Calculated results with some random noise added

Within approximate DFT (r2SCAN), N_i diffusion in rock-salt TaC is found to have a migration barrier for 3D percolation of 1.15 eV.

Ni-vacancy-assisted migration of Ni-site Ti in fluorite-type NiSi2 was studied in approximate DFT (r2SCAN) (remark: In r2SCAN the search met a form with two or more host atoms on other elements' sites, 1.3 eV under the path's top; The r2SCAN search in 96 sites also met a path whose top is at only about 2.2 eV), where its migration energy barrier E_mig (for transport at least along [1 0 1]) equals 2.94 eV.

Within approximate DFT (r2SCAN), N_i diffusion in ordered zinc-blende InGaAs2 (neutral charge state, unpaired electrons: 1) (remark: In r2SCAN, at the highest saddle, a mostly filled level lies 0.45 eV above the host's conduction edge, so with that method's gap the defect may not hold this charge there) is found to have a migration energy in the (0 0 1) plane of 0.75 eV.

Within approximate hybrid DFT (HSE06), Si-vacancy-assisted migration of Si-site As in 3C-SiC (1+ charge state) (remark: In r2SCAN the search met a form with two or more host atoms on other elements' sites, 2.7 eV under the path's top; The program warned of excitonic_instability at the lowest form or on the highest hop, so an electronic state may not be the lowest; At the highest saddle the closed shell isn't the lowest electronic state; If the spin changes on the way, to 2 unpaired electrons, the barrier in r2SCAN could be as low as 5.59 eV; If the spin changes on the way, to 2 unpaired electrons, the barrier in HSE06 could be as low as 6.25 eV) is found to have a migration barrier for 3D percolation of 7.37 eV.

Within approximate hybrid DFT (HSE06), Ta migration by the interstitial mechanism in TiO2 in P42/mnm (rutile, charge +5) (remark: r2SCAN's barrier changed by -0.34 eV from the smaller supercell to the larger, so it may not be converged in the cell's size; In r2SCAN another form that isn't compact lies up to 0.2 eV below the one that the barrier counts from) is found to have a migration energy in the (0 0 1) plane of 1.81 eV.

Within approximate DFT (r2SCAN), H_i diffusion in rock-salt MgO (1- charge state) is found to have a migration barrier for 3D percolation of 0.84 eV.

Within approximate DFT (r2SCAN), Cl_i diffusion in monoclinic ZrO2 (1+ charge state) (remark: The r2SCAN search in 96 sites also met a path whose top is at only about 1.2 eV) is found to have a migration energy in the (1 0 0) plane of 1.6 eV.

As migration by the vacancy mechanism in ZrN in Fm-3m (rock-salt, on N's site, paired with a vacancy of N) was studied in approximate DFT (r2SCAN), where its migration barrier for 3D percolation equals 3.54 eV.

Within approximate DFT (r2SCAN), Zn migration by the interstitial mechanism in Al2O3 in R-3c (corundum, charge +2) is found to have a migration barrier for 3D percolation of 1.85 eV.

Within approximate DFT (r2SCAN), Be_i diffusion in bixbyite Y2O3 (2+ charge state) is found to have a migration barrier for 3D percolation of 2.02 eV.

Within approximate DFT (r2SCAN), Li migration by the interstitial mechanism in ZnS in F-43m (zinc-blende, charge +1) is found to have a migration barrier for 3D percolation of 0.87 eV.

Within approximate DFT (r2SCAN), He migration by the interstitial mechanism in YF3 in Pnma (orthorhombic, charge 0) is found to have an energy barrier for migration along [0 1 0] of 0.83 eV.